C8H8Cl2N4 [P-1]; ML-r2SCAN+rVV10; ΔHf: -0.05 eV atom⁻¹
(221) cubic Pb2Rh6B surface [Fm-3m, #225]; ML-DFT (r2SCAN); WF: 4.48 eV
trigonal SnSe2(0001) deposited on monoclinic Y2MoO6(110); ML-r2SCAN+rVV10 with HSE06 band edges; VBM of SnSe2 relative to Y2MoO6: 1.01 eV
amorphous 65.6SnO2·31.8ZnO·2.6Al2O3; ML-r2SCAN+rVV10 (remark: a learned potential made the glass); Young's modulus E: 122 GPa
monoclinic InVO8Se2 [Pm, #6]; ML-DFT (r2SCAN); effective mass of electrons: 3.6 m_e
orthorhombic Mg3CuPd [Pnma, #62]; ML-DFT (r2SCAN); B0: 76 GPa
SrSnO3/BaZrO3 on SrSnO3(001); an ML model of a dielectric-dependent hybrid + spin-orbit coupling (remark: this method failed a lab check); VBM of SrSnO3 relative to BaZrO3: -0.25 eV
KHgAs [P63/mmc], (20-21) surface; ML-r2SCAN+rVV10; γ_surf: 0.47 J/m²
Ni(001)/Sc2Si2O7(110) interface; ML-r2SCAN+rVV10 with HSE06 band edges; n-type Schottky barrier: 2.00 eV
monoclinic C2Te2Cl4 [P21/c, #14]; ML-r2SCAN+rVV10; effective mass of electrons: 1.75 m_e
rhombohedral Pt7Y3Si2 [R-3m, #166]; ML-DFT (r2SCAN); Drude plasma frequency: 3.65 eV
tetragonal SrRa4F10 [I4/m, #87]; ML-hybrid DFT (HSE06); clamped-ion dielectric permittivity ε(∞): 2.26